Estimates, from a fitted model

# ML-estimated energy of formation [eV per atom]; ML-estimated bulk modulus [GPa]; ML-estimated modulus of rigidity [GPa]; ML-estimated volume per atom [Å³/atom]; ML-estimated Debye temperature Θ_D [kelvin]
Pd3V5 (I4/mcm, #140): -0.17, 190, 64, 14.13, 350
V2As3: -0.45, 120, 83, 15.81, 420
PbClF7: -1.27, 19, 8.0, 15.10, 170
TaH5: 0.09, 57, 30.4, 7.29, 360
RbAsCl6: -1.05, 10, 5.2, 28.1, 160
Cd4SiO6: -1.83, 130, 42.4, 12.86, 340
NaH0.98F0.02: -0.35, 21, 17.9, 14.23, 500
SnY3S2: -1.83, 76, 46.7, 23.8, 320
Hf7Ba2O16: -3.80, 170, 89, 13.19, 440
MnMoS4: -0.72, 38, 20.1, 20.8, 250
La7Ag3: -0.17, 35, 11.5, 31.6, 150
MoGa3NCl12: -1.14, 12, 6.3, 27.0, 170
LaO2: -3.27, 150, 61, 14.99, 410
H3CN2: 0.02, 14, 9.5, 8.76, 360
Rb2SeCl5.7Br0.3: -1.27, 16, 8.0, 28.3, 170
MoPt3: -0.22, 270, 119, 14.88, 310
LiFeF4: -2.77, 61, 34.3, 11.06, 460
Ni7Hf2: -0.49, 190, 80, 12.63, 340
Mn2Ge: -0.18, 80, 51, 13.61, 360
HgK2CsTeCl7: -1.46, 15, 7.5, 31.1, 150
WK3N3: -0.54, 38, 16.7, 20.1, 250
Al5Dy (P6/mmm, #191): -0.31, 78, 45.2, 19.21, 410
Ni4Se: -0.12, 160, 54, 12.14, 330
GdNa2HCl6: -2.08, 22, 9.6, 23.9, 210